Machine-learning estimates, not calculations

At the ML-predicted r2SCAN level, Mn migration by the interstitial mechanism in MgO (space group Fm-3m) (rock-salt, charge +1) shows a migration barrier of 0.39 eV.

According to ML-r2SCAN, interstitial Ru (Ru$_\text{i}$) diffusion in corundum aluminum(III) oxide (space group R-3c) (neutral charge state) has a migration barrier of 2.28 eV.

At the ML-predicted r2SCAN level, Mn migration by the interstitial mechanism in GaP (space group F-43m) (zinc-blende, charge +2) shows a migration barrier of 0.9 eV.

According to ML-predicted HSE06, Hf migration by the interstitial mechanism in YF3 (space group Pnma) (orthorhombic, charge +4) has a migration barrier of 2.26 eV.

At the surrogate HSE06 level, Be migration by the interstitial mechanism in WSe2 (space group P63/mmc) (bulk 2H, charge +2) shows a migration barrier of 0.84 eV.

According to ML-r2SCAN, As migration by the vacancy mechanism in Y2O3 (space group Ia-3) (bixbyite, on O's site, paired with a vacancy of O, charge -1) has a migration barrier of 2.9 eV.

At the surrogate r2SCAN level, V$_\text{C}$-mediated Hf$_\text{C}$ diffusion in 3C-carborundum (space group F-43m) (1+ charge state) shows a migration barrier of 5.5 eV.

At the estimated r2SCAN level, interstitial I (I$_\text{i}$) diffusion in cuprite red copper oxide (space group Pn-3m) (1+ charge state) shows a migration barrier of 0.45 eV.

At the ML-predicted r2SCAN level, interstitial Si (Si$_\text{i}$) diffusion in rhombohedral lithium metatantalate (space group R3c) (4+ charge state) shows a migration barrier of 2.57 eV.

According to ML-predicted r2SCAN, interstitial Br (Br$_\text{i}$) diffusion in zincblende boron nitride (space group F-43m) (1+ charge state) has a migration barrier of 2.52 eV.

According to ML-r2SCAN, interstitial Ta (Ta$_\text{i}$) diffusion in zincblende boron monoarsenide (space group F-43m) (2+ charge state) has a migration barrier of 2.79 eV.

According to surrogate HSE06, interstitial O (O$_\text{i}$) diffusion in aluminium arsenide (neutral charge state) has a migration barrier of 2.24 eV.